Estimates, from a fitted model

For each compound: ML-estimated energy gap [eV]; ML-estimated formation energy [eV/atom]; ML-estimated Debye characteristic temperature [kelvin]; ML-estimated static dielectric constant
KBaAsO4 [#62] 5.4 -2.42 313 10.8
NdLaV2O8 (neodymium lanthanum vanadium oxide) 3.4 -3.15 374 12.9
Ba3Ge2P4 1.2 -0.92 266 16.9
Ba0.7Zn0.3GaTeF 1.5 -1.88 198 15.2
RuSb1.84S0.16 [Pnnm] 0.31 -0.24 334 35.6
TbO0.06S1.94 2.1 -2.02 312 17.1
Gd0.98Eu0.01Tb0.01GaO2.64S0.36 3.9 -2.95 419 16.9
Pr3Al4.94Cr0.06O12 4.9 -3.61 611 12.1
K10Si4Hg4S17 2.8 -1.08 192 9.8
CsCa0.98Tm0.02Br2.02Cl0.98 6.9 -2.44 169 7.9
Ir2Li3O12V3 1.6 -1.99 404 11.1
BiSc(CrO3)2 [R-3] 1.8 -2.42 490 36.8
AlCdSbS 1.4 -0.56 240 11.1
KP2Ta3O13 [Ima2] 4.2 -2.84 412 33.7
K4GeSe3.2S0.8 2.5 -1.21 178 7.4
AlAgTeSe 2.3 -0.57 194 8.7